monoclinic CeTiN2 (cerium titanium nitride) [C2/m], migration of the N vacancy, path: the easiest; ML-r2SCAN on a learned potential's paths; migration energy barrier: 2.4 eV